Crystal	Symmetry	Theory	RPBE adsorption energy of H [eV]
In₃ZnNi₂Rh₂(110)	Pn-3m, cubic	ML-RPBE	-0.31
Y₃SbO(010)	Cmcm, orthorhombic	ML-RPBE	-0.99